Estimated by a model fitted to DFT

Q: What does ML-predicted r2SCAN+rVV10 give for an orthorhombic YSi(010)/trigonal HfTe₂(0001) stack?
A: The work of separation is 1.21 J/m².

Task: estimate the ML-predicted r2SCAN+rVV10 result for P-3m1 ThCu2P2(10-11) on P-3m1 HfS2(0001).
Answer: work of separation 0.64 J/m²

Q: What does ML-predicted r2SCAN+rVV10 give for a marcasite-type NiSb₂(101)/hexagonal PtSb(101̄1) stack?
A: The work of separation is 1.7 J/m².

Task: estimate the ML-predicted r2SCAN+rVV10 result for a cubic La(100)/monoclinic LaTaO₄(001) stack (remark: this method failed a lab check: work of separation).
Answer: work of separation 1.3 J/m²

Q: What does ML-predicted r2SCAN+rVV10 give for R-3m RbNdS2(10-14) on Pm-3m BaZrO3(110)?
A: The work of separation is 0.8 J/m².

Q: What does ML-predicted r2SCAN+rVV10 give for Fm-3m PbTe(111) on R-3m RbHoSe2(10-14)?
A: The work of separation is 0.43 J/m².

Q: What does ML-predicted r2SCAN+rVV10 give for a tetragonal TiGa₃(101)/monoclinic HgCdO₂(100) stack (remark: this method failed a lab check: work of separation)?
A: The work of separation is 2.47 J/m².

Task: estimate the ML-predicted r2SCAN+rVV10 result for an orthorhombic Nb₂B₃(010)/tetragonal MgF₂(101) stack (remark: this method failed a lab check: work of separation).
Answer: work of separation 0.82 J/m²

Task: estimate the ML-predicted r2SCAN+rVV10 result for a tetragonal CuAu(001)/rhombohedral Zr₃O(0001) stack.
Answer: work of separation 4.02 J/m²

Q: What does ML-predicted r2SCAN+rVV10 give for a hexagonal Ti(101̄0)/orthorhombic LaRh(010) stack?
A: The work of separation is 2.65 J/m².

Task: estimate the ML-predicted r2SCAN+rVV10 result for I4/mmm TiGa3(101) on Pm-3m TbMg(111).
Answer: work of separation 2.79 J/m²

Task: estimate the ML-predicted r2SCAN+rVV10 result for P6/mmm ScB2(0001) on I4/mcm Mo2B(211).
Answer: work of separation 6.08 J/m²